These calculated values have been blurred a little, so none is exact.

What does approximate DFT (r2SCAN) give for the lowest energy found at a separation of 4.45 Å relative to the nearest-neighbor pair (charge state +2) of the F<sub>O</sub>-F<sub>O</sub> associate in rutile (titanium(IV) oxide) (remark: sensitive to the host's soft mode)? -0.04 eV.
For reference, the approximate DFT (r2SCAN) unrelaxed W<sub>sep</sub> for the Fe<sub>3</sub>Al/a-Al<sub>2</sub>O<sub>3</sub> interface (remark: a learned potential made the glass) is 2.30 J/m².
Approximate r2SCAN+rVV10 with HSE06 band edges puts the band offset CBM(BeS) − CBM(ZnCN<sub>2</sub>) for ZnCN<sub>2</sub>(110) covered by BeS(110) at about -0.50 eV.
Applied to Ga on Ge's site next to N on O's site in rutile GeO2 (P42/mnm), approximate hybrid DFT (HSE06) gives the metastable trap level E<sub>t</sub> − E<sub>v</sub> (2+/+) as 1.27 eV.
